1. NiCu4O5 (I-4), (211) surface: ML-r2SCAN surface energy 0.98 J/m2
2. orthorhombic CoZnSi (Pnma): ML-r2SCAN phonon-limited resistivity at 300 K 21.8 μΩ cm
3. orthorhombic CePtRh4 (Cmcm): ML-r2SCAN formation energy -0.50 eV/atom
4. ScIn3 on an InGaP2(001) substrate: ML-r2SCAN interface energy 0.16 J/m²